Rough figures, taken from calculations and perturbed at random

HfSiO4 in I41/amd, substitutional B on the Si sublattice next to N substituting for O by approximate HSE06 (remark: B_Si–N_O(+1) has rearranged away from the named sites) => defect-pair binding energy for B_Si(0) + N_O(+1) → B_Si–N_O(+1) 2.86 eV
alpha-Al2O3 in R-3c, complex of a C_O substitution and Zn substituting for Al by approximate HSE06 (remark: C_O–Zn_Al(-2) is lower with its parts further apart) => -1/-2 level, VBM-referenced 5.21 eV